# Neural-network predictions

Task: estimate the ML-r2SCAN+rVV10 result for amorphous silicon magnesium oxynitride (Mg/(Si+Mg) = 0.29, N/(N+O) = 0.25) (remark: a learned potential made the glass).
Answer: formation energy -2.46 eV/atom

Q: What does ML-HSE06 + spin-orbit coupling give for the AlGaP (Al content 31.25%)/In0.1875Al0.6875Ga0.125P heterojunction (substrate: In0.3125Ga0.6875P(001)) (remark: this method failed a lab check)?
A: The hole barrier from the first layer into the second is 0.30 eV.

Q: What does ML-r2SCAN give for triclinic Ag2CuAuF6 (space group No. 2)?
A: The energy of formation is -1.29 eV per atom.

Q: What does ML-r2SCAN give for AcLuO3 (space group Pnma)?
A: The electronic permittivity by r2SCAN is 4.27.